Estimates for ideal, clean interfaces

{"formula": "CoGe(110) deposited on CaO(100)", "xc": "ML-estimated r²SCAN+rVV10", "remark": "this method failed a lab check: work of separation", "ideal work of separation [J m⁻²]": 0.84}
{"formula": "Gd2BiO2(001) deposited on CaUO4(01-12)", "xc": "ML-estimated r²SCAN+rVV10", "remark": "this method failed a lab check: work of separation", "ideal work of separation [J m⁻²]": 2.73}
{"formula": "Cmcm CaTi2O4(021) on P42/mnm IrO2(100)", "xc": "ML-estimated r²SCAN+rVV10", "ideal work of separation [J m⁻²]": 4.71}
{"formula": "FeSi(100) deposited on TiPtGe(100)", "xc": "ML-estimated r²SCAN+rVV10", "ideal work of separation [J m⁻²]": 3.63}
{"formula": "bcc W(110) deposited on OsSb2(110)", "xc": "ML-estimated r²SCAN+rVV10", "remark": "this method failed a lab check: work of separation", "ideal work of separation [J m⁻²]": 2.75}
{"formula": "RhSi(110) deposited on tetragonal YSi2(001)", "xc": "ML-estimated r²SCAN+rVV10", "ideal work of separation [J m⁻²]": 2.34}
{"formula": "Mg2Sn(111) deposited on ZnF2(101)", "xc": "ML-estimated r²SCAN+rVV10", "ideal work of separation [J m⁻²]": 0.97}
{"formula": "BaS3(001) deposited on SiC(100) (F-43m)", "xc": "ML-estimated r²SCAN+rVV10", "ideal work of separation [J m⁻²]": 2.9}
{"formula": "LaPb3(100) deposited on W2B(001)", "xc": "ML-estimated r²SCAN+rVV10", "ideal work of separation [J m⁻²]": 2.6}
{"formula": "polar orthorhombic hafnia-structured HfO2(100) with a Sr(111) overlayer", "xc": "ML-estimated r²SCAN+rVV10", "remark": "this method failed a lab check: a work of adhesion's change between two substrates", "ideal work of separation [J m⁻²]": 1.36}
{"formula": "ScVO4(101) deposited on hexagonal MoTe2(0001)", "xc": "ML-estimated r²SCAN+rVV10", "ideal work of separation [J m⁻²]": 0.36}
{"formula": "TaNi3(001) deposited on Ni3B(010)", "xc": "ML-estimated r²SCAN+rVV10", "ideal work of separation [J m⁻²]": 5.33}
{"formula": "Cmc21 Ca3Ti2O7(110) on Cmc21 Zn2PN3(100)", "xc": "ML-estimated r²SCAN+rVV10", "ideal work of separation [J m⁻²]": 1.47}
{"formula": "FePt(101) deposited on B13C2(01-15)", "xc": "ML-estimated r²SCAN+rVV10", "ideal work of separation [J m⁻²]": 3.53}
{"formula": "ThTe(110) deposited on CuGaSe2(110)", "xc": "ML-estimated r²SCAN+rVV10", "remark": "this method failed a lab check: work of separation", "ideal work of separation [J m⁻²]": 1.55}
{"formula": "Cmcm CrB(021) on P6/mmm TaB2(10-11)", "xc": "ML-estimated r²SCAN+rVV10", "ideal work of separation [J m⁻²]": 5.24}
{"formula": "Nb4AlC3(0001) deposited on Y5Si3(10-10)", "xc": "ML-estimated r²SCAN+rVV10", "ideal work of separation [J m⁻²]": 3.49}
{"formula": "NiCl2(0001) deposited on Rb2SnCl6(111)", "xc": "ML-estimated r²SCAN+rVV10", "ideal work of separation [J m⁻²]": 0.23}
{"formula": "NbB(001) deposited on PtGe2(010)", "xc": "ML-estimated r²SCAN+rVV10", "ideal work of separation [J m⁻²]": 3.02}
{"formula": "Ag(111) deposited on TiRu(111)", "xc": "ML-estimated r²SCAN+rVV10", "ideal work of separation [J m⁻²]": 2.81}
{"formula": "VB2(10-12) deposited on ZnSb(001)", "xc": "ML-estimated r²SCAN+rVV10", "remark": "this method failed a lab check: work of separation", "ideal work of separation [J m⁻²]": 2.14}
{"formula": "BaNbO3(100) deposited on GaAs(100)", "xc": "ML-estimated r²SCAN+rVV10", "remark": "this method failed a lab check: work of separation", "ideal work of separation [J m⁻²]": 1.47}
{"formula": "Si3Ge(112) [diamond structure (110)] deposited on Ga2Se3(010)", "xc": "ML-estimated r²SCAN+rVV10", "ideal work of separation [J m⁻²]": 1.7}
{"formula": "MnSb(10-10) deposited on Zr3Te(110)", "xc": "ML-estimated r²SCAN+rVV10", "ideal work of separation [J m⁻²]": 2.87}
{"formula": "Pnma Sr2Si(001) on Immm K2PtS2(001)", "xc": "ML-estimated r²SCAN+rVV10", "ideal work of separation [J m⁻²]": 0.56}
{"formula": "Cmcm ScSi(010) on I41/amd Sn(100)", "xc": "ML-estimated r²SCAN+rVV10", "ideal work of separation [J m⁻²]": 1.7}
{"formula": "Fm-3m MgS(100) on Pn-3m Cu2O(111)", "xc": "ML-estimated r²SCAN+rVV10", "ideal work of separation [J m⁻²]": 1.06}
{"formula": "LaPd3(100) deposited on NdGa2(10-12)", "xc": "ML-estimated r²SCAN+rVV10", "ideal work of separation [J m⁻²]": 3.51}
{"formula": "Ti2GaN(10-10) deposited on AgInS2(101)", "xc": "ML-estimated r²SCAN+rVV10", "remark": "this method failed a lab check: work of separation", "ideal work of separation [J m⁻²]": 1.26}
{"formula": "LiTaO3(10−10) with a Be(0001) overlayer", "xc": "ML-estimated r²SCAN+rVV10", "remark": "this method failed a lab check: a work of adhesion's change between two substrates", "ideal work of separation [J m⁻²]": 0.88}
{"formula": "Ca4As2O(001) deposited on tetragonal HfO2(001)", "xc": "ML-estimated r²SCAN+rVV10", "ideal work of separation [J m⁻²]": 0.94}
{"formula": "InTe(111) deposited on SrGa2Te4(010)", "xc": "ML-estimated r²SCAN+rVV10", "remark": "this method failed a lab check: work of separation", "ideal work of separation [J m⁻²]": 0.53}